Estimates, from a fitted model

For each compound: ML-estimated band gap [eV]; ML-estimated bulk modulus [GPa]; ML-estimated formation enthalpy [eV/atom]; ML-estimated Debye temperature θ_D [K]
ZnYb₂Te₄: 0.93 40.8 -1.20 158
Li₀.₃Zn₀.₅Ge₁.₇Ga₀.₅N₃: 3.29 152 -0.46 574
HfO3: 4.99 160 -2.87 427
Li2MgSe4Sn: 2.28 34.0 -1.07 233
HoN₀.₉₈O₀.₀₂: 1.86 185 -1.98 478
Cs3DySb2: 1.14 14.7 -0.75 111
SnCaY₂O₆: 4.80 149 -3.27 499
SrAg2GeSe4: 1.38 40.6 -0.77 176